Output of a DFT surrogate for materials that may not exist (not simulated directly):

ML-r2SCAN+rVV10 with HSE06 band edges run on SrTiO3(100) [Pm-3m]/KNdTe2(10-11) [R-3m] heterojunction (remark: 4f levels left out) finished: valence offset (film less substrate) = -2.47 eV
ML-r2SCAN run on LiLaS2 (P21/c), temperature: 300 K finished: isotopically pure lattice thermal conductivity = 1.91 W/(m K)
ML-r2SCAN run on Au8Sn2Bi (C2/m) finished: plasma frequency = 5.14 eV
ML-r2SCAN+rVV10 with HSE06 band edges run on Os(0001) on Mg-ended KMgF3(001) (cubic perovskite structure) finished: electron barrier = 5.12 eV
ML-HSE06 run on La2AlP3O12 (Pbcm) finished: energy of formation = -3.02 eV/atom
ML-HSE06 run on RbZnAlF6 (C2/c) finished: electronic permittivity = 1.89
ML-r2SCAN run on Sr2AuAl2(1 1 1) (C2/c) finished: surface energy = 0.68 J/m2
ML-r2SCAN+rVV10 run on Cs2PbPuSe4 (P2/m) finished: mean electron mass = 9.6 m_e
ML-r2SCAN with HSE06 band edges run on Ti4InGe2PO16 (P2/c), P on In's site (remark: further charges may be stable) finished: transition level above valence band (+1/0) = 3.35 eV
ML-r2SCAN+rVV10 run on Ru(0001) in contact with NiGe(111) (remark: this method failed a lab check) finished: work of separation = 3.73 J/m²
ML-r2SCAN+rVV10 run on Pd(111) in contact with N-terminated Ta2N(11−21) (remark: this method failed a lab check) finished: work of separation = 3.05 J/m²
ML-HSE06 with spin–orbit coupling run on junction between InGaAs (56.25% In) and InGaP (18.75% In), (110) orientation, at the in-plane lattice constant of MgS0.9375Te0.0625 (remark: this method failed a lab check) finished: electron barrier from the first layer into the second = 0.50 eV